Machine-learning estimates, not calculations

We ran ML-r2SCAN+rVV10 on P$\bar{3}$m1 BaMg$_2$Sb$_2$(0001) with a F$\bar{4}$3m TiNiSn(110) overlayer and found that its work of separation is 1.56 J/m².
When Pm$\bar{3}$m Cu$_3$Au(110) with a P6/mmm TaB$_2$(10$\bar{1}$2) overlayer is calculated with ML-r2SCAN+rVV10, the work of separation is 3.69 J/m².
We ran ML-r2SCAN+rVV10 on Au(001)/B-terminated MgB$_2$(0001) (remark: this method has passed no lab check, and failed one on pairs that react) and found that its work of separation is 2.88 J/m².
When P$\bar{3}$m1 AgScSe$_2$(10$\bar{1}$4) with a Fd$\bar{3}$m Si(100) overlayer is calculated with ML-r2SCAN+rVV10, the work of separation is 1.76 J/m².
We ran ML-r2SCAN+rVV10 on P$\bar{3}$m1 Tm$_2$O$_2$S(0001) with a Pnma PdGe(111) overlayer (remark: this method failed a lab check: work of separation) and found that its work of separation is 1.27 J/m².
When Cmce LaOS(111) with a P6$_3$/mmc NiSb(10$\bar{1}$1) overlayer is calculated with ML-r2SCAN+rVV10 (remark: this method failed a lab check: work of separation), the work of separation is 1.23 J/m².
When Cr(110)/HfGeO$_4$(001) is calculated with ML-r2SCAN+rVV10 (remark: this method failed a lab check: a work of adhesion's change between two substrates), the work of separation is 2.53 J/m².
When Cmcm HfTe5(010) on P63/mcm Zr5Si3(0001) is calculated with ML-r2SCAN+rVV10, the work of separation is 1.87 J/m².